Learned estimates of DFT results (not calculations).

a MgTe/Zn0.1875Mg0.8125Te heterostructure, strained to GaSb (001) was studied in ML-HSE06 with spin–orbit coupling (remark: this method failed a lab check), where its VBO (first layer − the second layer) equals -0.2 eV. an In0.25Ga0.75As/In0.4375Al0.5625As0.9375Sb0.0625 heterostructure, strained to In0.875Al0.125P (001) was studied in ML-HSE06 with spin–orbit coupling (remark: this method failed a lab check), where its VBO (first layer − the second layer) equals 0.2 eV.